ML-DFT (r2SCAN) gives orthorhombic La-Ni-Zn compound LaNiZn3 (Cmcm) a plasma frequency of 3.91 eV.

ML-DFT (r2SCAN) gives tetragonal barium iron nickel arsenide BaFeNiAs2 (I-4m2) a plasma frequency of 2.22 eV.

ML-DFT (r2SCAN) gives orthorhombic Sc-Al compound Sc5Al (Cmmm) a plasma frequency of 2.17 eV.

ML-r2SCAN+rVV10 predicts that rhombohedral Ba-Sr-Co-Au compound BaSrCoAu (R3m) has a plasma frequency of 1.95 eV.